ML-r2SCAN with HSE06 band edges predicts that the YPt2/InGaAs2(001) contact (remark: this method failed a lab check) has a Schottky barrier height for electrons of -0.3 eV. ML-r2SCAN with HSE06's shift predicts that amorphous Pb37In12Se31Te20 (remark: a learned potential made the glass; this method failed a lab check) has a predicted optical band gap Eg from the Tauc plot of 1.0 eV. ML-DFT (r2SCAN) gives a MoRe gate electrode on amorphous ZrO2 (remark: a learned potential made the glass) a work of separation W_sep without relaxation of 3.0 J/m^2. ML-DFT (r2SCAN) gives orthorhombic CdIn2GeP4 (space group Pmn21) a shear modulus μ of 36 GPa. ML-hybrid DFT (HSE06) predicts that tetragonal Pd9SnIn2 (space group P4/mmm) has a predicted band-gap energy of 0.0 eV. ML-r2SCAN+rVV10 gives Na4TeBr2 (space group Cmmm) a hole mass of 1.8 m0. ML-DFT (r2SCAN) gives monoclinic Ca2Y3Ru2 (space group C2/c) a predicted band-gap energy of 0.0 eV. an ML model of the study of adsorption in HSE06 (starting from r2SCAN's structures) gives rhombohedral barium metastannate(01-12) surface (space group R32) an Ead of F using HSE06 of 0.5 eV. ML-r2SCAN with HSE06 band edges predicts that a Mo antisite on the Sc site (MoSc) in trigonal CsScMo2Se8 (space group P-3m1) (remark: further charges may be stable) has an E(+1/0) - E_VBM of 0.5 eV. ML-r2SCAN+rVV10 predicts that amorphous Sn45Ga44In11 oxide (remark: a learned potential made the glass) has a mass density (ρ) of 6.2 g/cc. ML-r2SCAN+rVV10 predicts that orthorhombic La2CoTiS5 (space group Pnnm) has a shear modulus μ of 46 GPa. ML-r2SCAN on a learned potential's paths predicts that Ca vacancy migration in orthorhombic CaBa2O4 (space group Pbcm) (ion charge: 2, path: the easiest) has a migration barrier of 1.4 eV. ML-HSE06, on the structure from r2SCAN+U gives FeSc3O6 (space group Pcca) an ion-clamped dielectric constant of 4.4. ML-DFT (r2SCAN) predicts that CaWIr6 (space group P4/mmm) has a plasma frequency ωp of 4.8 eV. ML-HSE06 with spin–orbit coupling gives MgS0.125Se0.875/GaAs on GaAs(001) (remark: this method failed a lab check) a valence band offset of MgS0.125Se0.875 with respect to GaAs of -1.8 eV. ML-r2SCAN+rVV10 predicts that Ti(0001) on NaCl(001) (rock salt structure) (remark: this method failed a lab check) has an ideal work of separation of 0.6 J/m^2. ML-hybrid DFT (HSE06) predicts that orthorhombic Li2CaTa2O7 (space group Pnma) has a predicted band-gap energy of 4.4 eV. ML-r2SCAN+rVV10 gives Bi–Al–Zr–O–N glass (32.3 at.% Bi, 5.4 at.% Al, 3.7 at.% Zr, 48.1 at.% O and 10.6 at.% N) (remark: a learned potential made the glass) an elastic modulus of 56 GPa. ML-r2SCAN+rVV10 predicts that Mg7Cd16PtSe16S8 (space group P1) has a predicted band-gap energy of 0.6 eV. ML-r2SCAN+rVV10 gives orthorhombic ordered In0.25Ga0.75N (space group Pmn21) a shear modulus μ of 96 GPa. ML-DFT (r2SCAN) gives the (001) surface of Y3Al5S12 (space group P21/m) (from the bulk band edges) an ionization potential (IP) of 6.7 eV. ML-DFT (r2SCAN) predicts that a dilute Mo dopant in hexagonal columbium (space group P63/mmc) has a solution energy E_sol (elemental solute reference) of -0.1 eV. ML-r2SCAN+rVV10 predicts that orthorhombic PoTeSe (space group Cmc21) has an isotope-pure κph at T = 300 K, averaged over directions (BTE, r2SCAN) of 1.7 W m-1 K-1. ML-r2SCAN+U+rVV10 predicts that orthorhombic Cs3Ti4FeCl18 (space group Pnma) has a hole mass of 19 m0.